Predictions of a model fitted to DFT for real and hypothetical materials (not calculations):

LaCu7PdAuO (P2/m), (210) surface; ML-DFT (PBEsol); surface formation energy 1.43 J m⁻²
tetragonal Fe3Ir6Pd2Ru(110) surface (I4/mmm); ML-r2SCAN meta-GGA; surface formation energy 2.51 J m⁻²
rhombohedral HfAs2Se2(0001) surface (R-3m); ML-r2SCAN+rVV10; surface formation energy 0.15 J m⁻²
Ba3AlSb2P (Cmce), (100) surface; ML-r2SCAN+rVV10; surface formation energy 0.50 J m⁻²
rhombohedral Ag3VTe3Se(11-20) surface (R3m); ML-r2SCAN meta-GGA; surface formation energy 0.32 J m⁻²
Sc2HfZr (R3m), (11-23) surface; ML-r2SCAN meta-GGA; surface formation energy 1.53 J m⁻²
monoclinic Cs8Au3Br4(001) surface (C2/m); ML-r2SCAN+rVV10; surface formation energy 0.17 J m⁻²
orthorhombic Ti2CuTe(010) surface (Cmcm); ML-r2SCAN meta-GGA; surface formation energy 0.10 J m⁻²
Mn3Pd (Immm), (112) surface; ML-r2SCAN meta-GGA; surface formation energy 1.57 J m⁻²
rhombohedral Ce2TaSiB2Pt4(11-23) surface (R3); ML-r2SCAN meta-GGA; surface formation energy 1.59 J m⁻²
Zr4Cr3Fe3Re2 (C2/m), (11-1) surface; ML-r2SCAN meta-GGA; surface formation energy 2.54 J m⁻²
tetragonal ScPt7P2(103) surface (I4/mmm); ML-r2SCAN meta-GGA; surface formation energy 1.49 J m⁻²
monoclinic Sr4Hf3TiO12(001) surface (P21); ML-r2SCAN meta-GGA; surface formation energy 1.24 J m⁻²
cubic Be3Co3Hg9GeW8(221) surface (P4332); ML-r2SCAN meta-GGA; surface formation energy 1.19 J m⁻²
monoclinic Rb2ReCl4F2(111) surface (C2/m); ML-r2SCAN+rVV10; surface formation energy 0.19 J m⁻²
orthorhombic TaNb3W4(210) surface (Pnma); ML-r2SCAN meta-GGA; surface formation energy 3.15 J m⁻²
orthorhombic Ag2MnS3(021) surface (Fdd2); ML-r2SCAN meta-GGA; surface formation energy 0.37 J m⁻²
monoclinic In2O2(TiO3) (P21/c), (110) face; ML-r2SCAN meta-GGA; surface formation energy 1.01 J m⁻²
orthorhombic BaGdAuSe3(010) surface (Cmcm); ML-r2SCAN+rVV10; surface formation energy 0.68 J m⁻²
orthorhombic Li2TaTlB4Pd2O15(010) surface (Pmm2); ML-r2SCAN meta-GGA; surface formation energy 0.93 J m⁻²
CaSr2In6O12 (P-6), (10-10) surface; ML-r2SCAN meta-GGA; surface formation energy 1.18 J m⁻²
orthorhombic Mo2Fe(010) surface (Pnnm); ML-r2SCAN meta-GGA; surface formation energy 2.84 J m⁻²
monoclinic CsYP2S6(001) surface (P21); ML-r2SCAN meta-GGA; surface formation energy 0.11 J m⁻²
SnS (P213), (100) surface; ML-r2SCAN meta-GGA; surface formation energy 0.18 J m⁻²